{"formula": "melt-quenched amorphous NbGeAs (atomic ratio Nb:Ge:As = 41:30:29)", "xc": "ML-r2SCAN+rVV10", "remark": "a learned potential made the glass", "material density [g/cm³]": 6.89}